Rough figures, taken from calculations and perturbed at random.

Note on orthorhombic Ba$_2$ZnAs$_2$(110) deposited on orthorhombic Sr$_3$Sn$_2$O$_7$(100): conduction band discontinuity ΔE$_c$ (positive if higher in Ba$_2$ZnAs$_2$) with approximate r²SCAN+rVV10 with HSE06 band edges is 0.26 eV.
In this work, the energy to transfer the dopant from the In$_{0.25}$Ga$_{0.75}$As interior to the interface for P substituting for As at the In$_{0.25}$Ga$_{0.75}$As/GaAs(001) heterointerface (impurity sheet density 0.78×10¹⁴ cm⁻²) at the approximate DFT (r2SCAN) level is -0.07 eV.
Going by approximate DFT (r2SCAN), the binding energy (As$_{Si}^{•}$ + Mg$_{Si}$′′ -> (As$_{Si}$–Mg$_{Si}$)′, positive = bound) for silicon-site arsenic paired with silicon-site magnesium in 4H-SiC (P6$_3$mc, No. 186) should be 0.77 eV.
For the binding energy (C$_{O}$′′ + La$_{Al}^{×}$ -> (C$_{O}$–La$_{Al}$)′′, positive = bound) of oxygen-site carbon paired with aluminum-site lanthanum in corundum (Al$_2$O$_3$) (remark: C_O–La_Al(-2) has rearranged away from the named sites), approximate PBE0 yields about 0.14 eV.
For the binding energy (neutral defects, positive = bound) of zinc-site gallium paired with a zinc-site vacancy in ZnO, approximate hybrid DFT (HSE06) yields 2.6 eV.
We consider nitrogen-site carbon paired with nitrogen-site carbon in GaN (remark: C_N–C_N(+4) may not be converged; the host may rearrange around C_N–C_N(+4)), for which the approximate hybrid DFT (HSE06) metastable (4+/3+) charge transition level below the CBM is about 2.76 eV.
For GaAs0.8125P0.1875/GaAs0.25P0.75 on GaAs0.8125P0.1875(001), the conduction band discontinuity ΔE$_c$ (positive if higher in GaAs$_{0.25}$P$_{0.75}$) expected from approximate HSE06 + spin-orbit coupling is -0.2 eV.
Applied to In on Ga's site next to a vacancy of Ga in wurtzite GaN (P63mc) (remark: In_Ga–v_Ga can rearrange into a lower defect), approximate DFT (r2SCAN) gives the energy of the lowest-lying structure found with net charge -3 and pair distance 4.5 Å, referenced to the closest pair as about -0.19 eV.
Within the approximate PBE0 approximation, the (5-/6-) charge transition level above the VBM for Al on Hf's site next to Ta on Hf's site in HfO2 (Pca21) (remark: some electrons of Al_Hf–Ta_Hf(-5) may be the host's own; Al_Hf–Ta_Hf(-5) may not be converged; some electrons of Al_Hf–Ta_Hf(-6) may be the host's own; Al_Hf–Ta_Hf(-6) may not be converged) takes the value about 5.58 eV.
